README: all listed values are machine-learned estimates of what the stated method would give and should not be cited as calculations or measurements. Some random noise has been added.

The predicted segregation energy per atom (most stable interface position minus a position inside the semiconductor) for the ScGe/Si(001) heterointerface hosting C occupying one Si site (remark: an idealized interface), using surrogate r2SCAN, is -0.73 eV.
The Eb (positive if bound) for neutral defects that surrogate HSE06 assigns to the V_{O}–Bi_{O} complex in alpha-Al₂O₃ (R3̄c, rhombohedral) is about 4.59 eV.
Surrogate r2SCAN | an interface holding 10.7 atoms/nm² of N between Ag(001) and Ta$_{2}$B(101) (remark: not checked against measurements) | relaxed adhesion energy (work per area to split the interface, minimized over which surface keeps the impurity) | about 0.8 J m-2
The surrogate r2SCAN+rVV10 relaxed separation work for Cu(111) deposited over 9.1e14 atoms/cm² of B on Sc-terminated ScB$_{2}$(0001) (remark: this method has passed no lab check, and failed one on pairs that react) is 3.7 J m-2.
The value we adopt for the surrogate HSE06 association energy (neutral pair from neutral constituents, positive means attraction) of the lanthanum-cobalt pair (La_Ge–Co_i) in α-germanium is 2.03 eV.
The pairing energy (neutral pair from neutral constituents, > 0 is attractive) for a complex of a N-for-Te substitution and the Sc interstitial in zinc-blende cadmium telluride, according to surrogate HSE06, is 3.0 eV.
With exchange and correlation described by surrogate HSE06, the Eb (neutral pair from neutral constituents, positive if bound) for a vacancy of Zr next to Fe on Si's site in ZrSiO4 (I41/amd) is 2.41 eV.
For the dopant segregation energy (best interface site relative to the semiconductor interior, negative if the interface is preferred) for In on the Si sublattice at the interface that SiGe$_{3}$(001) forms with amorphous SiO$_{2}$ (remark: an idealized interface; a learned potential made the glass), the surrogate r2SCAN value is about -0.9 eV.
The surrogate HSE06 value of the E_bind for neutral defects (positive if bound) for Br on Se's site next to interstitial Pt in 2H-WSe2 (P63/mmc) is 0.1 eV.
Surrogate HSE06 predicts the binding energy (positive if they attract) (between neutral defects) for the rhenium–indium complex (Re_Ge–In_Si) in zincblende SiGe (ordered alloy phase) to be about 0.14 eV.
Evaluating the E_bind for neutral pair from neutral constituents (energy released on pairing) for the palladium–scandium complex (Pd_{i}–Sc_{i}) in anatase (titanium dioxide) with surrogate HSE06 gives 0.6 eV.
Question: For an O monovacancy neighboring a B-on-Al substitution (V_O–B_Al) in rhombohedral lanthanum aluminate (R-3c), what is the binding energy (positive if they attract) (between neutral defects) in surrogate HSE06? Answer: 0.9 eV.
Property: segregation energy per dopant atom; system: a single Al atom replacing Si located at the Si(110)/Y boundary (remark: an idealized interface); surrogate r2SCAN value: -0.8 eV.
The binding energy (positive if they attract) (between neutral defects) obtained with surrogate HSE06 for the chlorine–gold complex (Clᵢ–Au(Y)) in cubic yttrium sesquioxide is 1.2 eV.
If surrogate r2SCAN is used for substitutional Sn at the IrO$_{2}$ (rutile type)/Si(110) interface (remark: an idealized interface), the resulting best-site segregation energy is about -0.81 eV.
